Estimates for ideal, clean interfaces

Compound	Functional	Remark	Work of separation W_sep [J m-2]
interface between Cr(110) and CoSi(001) (FeSi type)	ML-estimated r2SCAN+rVV10	this method has passed no lab check, and failed one on pairs that react	4.09
P4/mbm Mo₃B₂(110)/I4/mmm TaNi₂(112) interface	ML-estimated r2SCAN+rVV10	-	5.63
Fm-3m Ag(100) on P4/mmm FePt(001)	ML-estimated r2SCAN+rVV10	-	2.69
P4̄2₁c Pd₄S(100)/P6₃/mmc Zr(101̄1) interface	ML-estimated r2SCAN+rVV10	-	4.79
interface between CoAl(110) and CaZrO₃(001) (orthorhombic perovskite type)	ML-estimated r2SCAN+rVV10	this method failed a lab check: a work of adhesion's change between two substrates	1.39
I4/m Ba₂CaWO₆(112)/F4̄3m BeTe(110) interface	ML-estimated r2SCAN+rVV10	-	1.17
P4/mbm V₃B₂(100)/Cmcm VB(010) interface	ML-estimated r2SCAN+rVV10	-	6.79
P4₂/mnm SnO₂(101)/Pnma Sr₂Sn(100) interface	ML-estimated r2SCAN+rVV10	-	2.06